Estimated by a model fitted to DFT

{"compound": "rutile GeO₂", "system": "Zr(Ge)–Cuᵢ center", "method": "ML-predicted HSE06", "E_bind (energy released on pairing) for Zr(Ge)[0] + Cuᵢ[3+] -> (Zr(Ge)-Cuᵢ)[3+] [eV]": 0.18}
{"compound": "O1 Zn1", "system": "Lu(Zn)–Crᵢ center", "method": "ML-estimated HSE06", "E_bind (energy released on pairing) for Lu(Zn)[+] + Crᵢ[0] -> (Lu(Zn)-Crᵢ)[+] [eV]": 0.2}
{"compound": "polar orthorhombic HfO₂", "space_group": "Pca2₁, #29", "system": "S(O)–Naᵢ center", "method": "ML-estimated HSE06", "E_bind (energy released on pairing) for S(O)[2+] + Naᵢ[+] -> (S(O)-Naᵢ)[3+] [eV]": -0.14}
{"compound": "sinoite (Si₂N₂O)", "system": "B(Si)–O(N) center", "method": "ML-predicted HSE06", "E_bind (energy released on pairing) for neutral pair from neutral constituents [eV]": 5.95}
{"compound": "monoclinic Ga₂O₃", "system": "Se(O)–Ti(Ga) center", "method": "ML-predicted HSE06", "E_bind (energy released on pairing) for Se(O)[0] + Ti(Ga)[0] -> (Se(O)-Ti(Ga))[0] [eV]": -0.11}
{"compound": "wurtzite GaN", "space_group": "P63mc", "system": "O on N's site next to Ti on Ga's site", "method": "surrogate HSE06", "E_bind (energy released on pairing) for neutral pair from neutral constituents [eV]": 0.24}
{"compound": "diamond cubic Si", "space_group": "Fd-3m", "system": "interstitial K next to interstitial Ni", "method": "ML-HSE06", "E_bind (energy released on pairing) for Fermi energy at the conduction band edge [eV]": 0.04}
{"compound": "hexagonal BN", "system": "Hf(B)–Mnᵢ center", "method": "surrogate HSE06", "E_bind (energy released on pairing) for neutral pair from neutral constituents [eV]": 2.26}